Estimated by a model fitted to DFT

- SiGe, ordered as zinc blende (the real alloy is random), B on Ge's site next to interstitial Fe: estimated HSE06 fixed-charge binding energy for B_Ge(-1) + Fe_i(+1) → B_Ge–Fe_i(0) 0.52 eV
- bulk hexagonal BN, In on B's site next to La on B's site: ML-HSE06 complex binding energy with E_F at mid-gap 0.48 eV
- alpha-quartz SiO2 (space group P3221), nearest-neighbor pair of a Na atom at an interstitial site and a K atom occupying a Si site: ML-estimated HSE06 neutral complex dissociation energy 7.69 eV
- diamond cubic Si, Ag on the Si site paired with a Pt atom occupying a Si site: surrogate HSE06 charge-neutral pair binding energy 1.54 eV
- zinc-blende ZnTe, tellurium vacancy beside nickel at a zinc site: ML-estimated HSE06 binding energy (positive if they attract) (Ni_Zn(-1) + v_Te(+2) → Ni_Zn–v_Te(+1)) 0.98 eV
- 2H-MoS2 (space group P63/mmc), Sn on Mo's site next to interstitial C: estimated HSE06 binding energy associated with Sn_Mo(-1) + C_i(+1) → Sn_Mo–C_i(0) 2.05 eV
- theta-Al2O3, complex of a manganese atom occupying an aluminum site and tellurium substituting for oxygen: ML-predicted HSE06 binding energy of the pair in charge state +4 0.02 eV
- cubic GaAs, Cl_As substitution beside a C atom occupying an As site: ML-estimated HSE06 pair binding energy at total charge 0 0.4 eV
- 4H-SiC (space group P63mc), vanadium (V, which isn't a vacancy) on Si's site next to vanadium (V, which isn't a vacancy) on Si's site: surrogate DFT-HSE06 binding energy (positive if bound) for (vanadium_{Si}–vanadium_{Si}) (q = +2) from vanadium_{Si} (q = +1) + vanadium_{Si} (q = +1) -0.3 eV
- rhombohedral LaAlO3 (space group R-3c), nearest-neighbor pair of an extra, interstitial H atom and Li on the La site: surrogate HSE06 pair binding energy for a Fermi level at mid-gap 1.31 eV
- tetragonal SnO, Si substituting for Sn beside Al at a Sn site: estimated HSE06 binding energy with the Fermi level at the valence band's top 0.15 eV
- bulk 2H-WSe2, single Ge atom replacing W in the first coordination shell of the C_W substitutional defect: ML-HSE06 E_B (neutral) 0.22 eV
- zinc-blende GaSb (space group F-43m), Mo on Ga's site next to Ti on Ga's site: ML-estimated HSE06 binding energy (positive if they attract) (between neutral defects) 0.43 eV
- beta-Si3N4 (space group P63/m), 1NN complex of the Fe interstitial with one Fe atom in place of a host Si atom: surrogate HSE06 binding energy (positive if they attract) (Fermi level at the valence band's top) 1.34 eV
- α-CaF2, substitutional S on the F site paired with one S atom in place of a host F atom at nearest-neighbour distance: surrogate HSE06 binding energy (positive if they attract) (S_F(0) + S_F(+1) → S_F–S_F(+1)) 2.95 eV
- wurtzite GaN (space group P63mc), complex of a Fe atom occupying a Ga site and Zr replacing a Ga atom: estimated HSE06 binding energy (positive if they attract) (Fermi level at the conduction band's bottom) 0.71 eV
- InGaZnO4 (space group P2/m), Be_Ga-Ti_Zn complex, an ordered alloy: ML-predicted HSE06 binding energy (positive if they attract) (Fermi level at mid-gap) 0.85 eV
- hexagonal La2O3 (space group P-3m1), one Ni atom in an interstitial position adjacent to the Zn-on-La substitution: ML-predicted HSE06 binding energy associated with Zn_La(0) + Ni_i(+2) → Zn_La–Ni_i(+2) 1.39 eV
- bixbyite In2O3, complex of iron at an indium site and zirconium replacing an indium atom: ML-HSE06 reaction energy gain for Fe_In(0) + Zr_In(+1) → Fe_In–Zr_In(+1) 0.08 eV
- fluorite CeO2, nearest-neighbor pair of an O_i interstitial and a Be_i interstitial: ML-predicted HSE06 complex binding energy, Be_i(+2) + O_i(-2) → Be_i–O_i(0) 1.34 eV
- polar orthorhombic HfO2, La on Hf's site next to P on Hf's site: ML-estimated HSE06 binding energy of the complex formed via La_Hf(0) + P_Hf(+1) → La_Hf–P_Hf(+1) 0.8 eV
- monoclinic ZrO2, C_O-Mn_Zr pair: ML-predicted HSE06 defect-pair binding energy for C_O(+2) + Mn_Zr(-2) → C_O–Mn_Zr(0) 2.29 eV
- germanium, one Sb atom in place of a host Ge atom as a nearest neighbour of C at an interstitial site: estimated HSE06 association energy for Sb_Ge(+1) + C_i(-1) → Sb_Ge–C_i(0) 0.48 eV
- zinc-blende CdTe (space group F-43m), Sc_Cd substitutional defect and substitutional P on the Te site on neighbouring sites: ML-HSE06 binding energy (positive if they attract) (Fermi level at the valence band's top) 0.23 eV
- tetragonal SrTiO3 (space group I4/mcm), Mg on Ti's site next to W on Ti's site: ML-estimated HSE06 pair binding energy at total charge 0 0.18 eV
- HfZrO4 (space group Pc), V_O vacancy beside Ge on the Zr site, an ordered alloy: ML-estimated HSE06 binding energy (attraction positive) for Ge_Zr(0) + v_O(+2) → Ge_Zr–v_O(+2) 0.94 eV
- rutile SnO2, Cl at an interstitial site with S on the O sublattice as its nearest neighbour: estimated HSE06 binding energy of the pair in charge state +1 0.41 eV
- β-Ga2O3 (space group C2/m), first-neighbour pair formed by substitutional Cd on the Ga site and one Ca atom in place of a host Ga atom: surrogate HSE06 equilibrium binding energy at mid-gap -0.44 eV
- bixbyite Y2O3, first-neighbour pair formed by one Mn atom in place of a host Y atom and F substituting for O: ML-HSE06 binding energy (positive if they attract) (Fermi level at the conduction band's bottom) 0 eV
- wurtzite ZnO, Co_i-Cr_i complex: estimated HSE06 pair binding energy at total charge +3 -0.7 eV
- zircon (ZrSiO4), complex of a single Se atom replacing O and Cl substituting for O at nearest-neighbour separation: surrogate HSE06 energy released by the reaction Cl_O(+1) + Se_O(+2) → Cl_O–Se_O(+3) -0.09 eV
- Cu2O (space group Pn-3m), 1NN complex of an interstitial C atom with a single W atom replacing Cu: ML-HSE06 binding energy (positive if they attract) (W_Cu(0) + C_i(-1) → W_Cu–C_i(-1)) 1.85 eV